{"formula": "TbBr2Cl", "sg": "Pm", "case": "(001) facet", "xc": "ML-r²SCAN+rVV10", "surface energy σ [J/m2]": 0.11}
{"formula": "PtAg2Au5", "sg": "Pbam", "case": "(101) facet", "xc": "ML-DFT (r2SCAN)", "workfunction [eV]": 4.90}